compound, theory, remark, Young's modulus [GPa]
"non-crystalline W–Si–C–H (10 at.% W, 55 at.% Si, 21 at.% C and 14 at.% H, mass density 1.949 g cm⁻³)", ML-r²SCAN+rVV10, a learned potential made the glass, 94